Predictions of a model fitted to DFT (not simulated directly):

Compound & Symmetry & System & Functional & Remark & Result \\
\hline
Sr3CaMg2P2N2 & P1 & - & ML-DFT-r2SCAN & - & mean electron mass 0.44 m_e \\
Cd3 Hg8 Mo1 Te12 & P1 & (101) surface & ML-r2SCAN+rVV10 & - & surface energy 0.30 J/m2 \\
trigonal La2O2Se(01-11) with a hexagonal Ti(10-11) overlayer & - & - & ML-r2SCAN+rVV10 with HSE06 band edges & this method failed a lab check & electron barrier 0.56 eV \\
Hf1 Pd1 Si2 & P-6m2 & - & ML-DFT-r2SCAN & - & plasma frequency 3.97 eV \\
Ga2 Mg1 Rh4 Y1 & P4/mmm & - & ML-DFT-r2SCAN & - & phonon-limited resistivity at 300 K 8.4 μΩ cm \\
NaCl (common salt) & Cmcm & - & ML-HSE06+D3 & - & predicted band gap 6.51 eV \\
Ba2Y(CO3)2F3 & Pbcn & Zr on Y's site & ML-DFT-HSE06 & further charges may be stable & transition level above valence band (+1/0) 5.40 eV \\
Nb8 Sb3 Te24 Ti4 V1 & P-1 & - & ML-r2SCAN, quasi-harmonic to first order & - & mean linear thermal expansion at 300 K by r2SCAN 11.4 10⁻⁶/K \\
HfMn2SiC & Cmcm & - & ML-DFT-r2SCAN & - & plasma frequency 2.52 eV \\
NbS3 & P21/m & (10-1) surface & ML-DFT-r2SCAN & - & work function 4.77 eV \\
In1 Pb1 Te1 & R-3m & neutral missing Te atom (VTe), Te-rich & ML-DFT-r2SCAN & - & defect formation energy 2.15 eV \\
Mg3 Ni2 Sr3 Zn1 & P-62m & - & ML-DFT-PBEsol & - & predicted band gap 0.00 eV \\
ZrSiTe/single-layer GaS & - & - & ML-r2SCAN+rVV10 & - & unrelaxed work of separation 0.24 J/m² \\
cubic KCl(100) grown on orthorhombic Sr3GeO(100) & - & - & ML-r2SCAN+rVV10 with HSE06 band edges & - & valence offset (film less substrate) -5.97 eV \\
Mg1 N3 Ti1 Y1 & Pnma & - & ML-DFT-r2SCAN & - & mean linear thermal expansion at 300 K 7.7 ppm/K \\
Ti2Pd3 on an AlGaSb2(001) substrate & - & - & ML-r2SCAN with HSE06 band edges & this method failed a lab check & electron barrier 0.50 eV \\
Ga4 Ge1 Sb2 Te1 & I-42m & N incorporated on the Ge sublattice (NGe) & ML-r2SCAN+rVV10 with HSE06 band edges & further charges may be stable & transition level above valence band (+1/0) 0.67 eV \\
Cu2(WO3)I2 & Pccn & Cu migration by the vacancy mechanism, charge: 2, path: the easiest & ML-r2SCAN+rVV10 on a learned potential's paths & - & migration barrier 0.47 eV \\
cubic BN(110) on top of rhombohedral Ca2PI(10-14) & - & - & ML-r2SCAN+rVV10 & this method failed a lab check & work of separation 0.56 J/m² \\
Be1 N4 Si2 Zn1 & I-4 & - & ML-DFT-r2SCAN & - & electronic permittivity 4.61 \\
PbSnO3/LaLuO3 interface (substrate: KNbO3(001)) & - & - & an ML model of a dielectric-dependent hybrid+SOC & this method failed a lab check & hole barrier from the first layer into the second -0.01 eV \\
As1 Mg1 P1 Si1 & I2_12_12_1 & - & ML-DFT-HSE06 & - & predicted band gap 1.84 eV \\
amorphous Al55Mo33Hf12 oxide & - & - & ML-DFT-r2SCAN & a learned potential made the glass & static dielectric constant 11.2 \\
Pt(100)/single-layer HfSe2 & - & - & ML-r2SCAN+rVV10 & - & unrelaxed work of separation 1.46 J/m² \\